# Machine-learning estimates (not calculations)

ML-r2SCAN+rVV10 predicts that B80H20 glass (density 2.096 g/cm³) (remark: a learned potential made the glass) has an energy of formation ΔEf of 0.15 eV per atom.
ML-HSE06 hybrid DFT predicts that the BaTb2MgO5 (001) surface [Pnma, orthorhombic] (from the bulk band edges) (remark: 4f levels left out) has an ionisation energy of 5.24 eV.
ML-r2SCAN+rVV10 predicts that amorphous Sb70Sr17Al13 oxide (remark: a learned potential made the glass) has a ρ of 5.29 g/cc.
ML-r2SCAN meta-GGA predicts that MnPt3/Ge(001) has an interface energy E_int of 0.12 J/m2.
ML-r2SCAN+rVV10 predicts that (SiO2)0.714(TiO2)0.205(P2O5)0.081 glass (remark: a learned potential made the glass) has a ρ of 2.43 g/cc.
ML-r2SCAN+rVV10 gives a dilute Ba solute in C [P63/mmc] a heat of solution with respect to the pure elemental solute of 7.61 eV.
ML-r2SCAN with HSE06 band edges gives P-site S in Cu3P7 [P212121, orthorhombic] (remark: further charges may be stable) a trap level Et − Ev (+/0) of 1.18 eV.
ML-r2SCAN meta-GGA gives Sc5Si3 on GaN(0001) an interface energy E_int of -0.60 J/m2.
ML-r2SCAN+rVV10 gives K6O2IBr [P4/mmm] (at 300 K) a monoisotopic lattice thermal conductivity of 0.83 W/mK.
ML-HSE06 hybrid DFT gives BLa9Sn2O18 [P-3] a predicted VBM–CBM gap of 3.50 eV.
ML-r2SCANh predicts that Cu2ZnSiSe2S2 [Fmm2, orthorhombic] has an optical dielectric constant of 6.78.
ML-r2SCAN meta-GGA predicts that Al2O3 with a Ga3Cr overlayer (remark: a learned potential made the glass) has an unrelaxed Wad of 0.65 J/m2.
ML-r2SCAN meta-GGA gives the PdW18S35 (11-20) surface [P3m1, trigonal] (from the bulk band edges) an ionisation energy of 5.19 eV.
ML-r2SCAN meta-GGA predicts that Ta2C on c-BN(110) has an interface energy E_int of 3.88 J/m2.
ML-r2SCAN with HSE06 band edges gives NbZn3 on CdSe(0001) (remark: this method failed a lab check) an electron Schottky barrier of -0.23 eV.
ML-r2SCAN with HSE06 band edges predicts that a Zn interstitial in ZnN2O6 [C2/c, monoclinic] (remark: further charges may be stable) has a trap level Et − Ev (+/0) of 3.03 eV.